# Neural-network predictions for possibly hypothetical materials

[ML-DFT-r2SCAN] BaNp(AsO4)2 (space group C2/c, no. 15): formation energy = -2.39 eV/atom
[ML-r²SCAN+rVV10] Ba3La2CoSi2C2N4 (space group P-43m, no. 215): formation energy = -0.83 eV/atom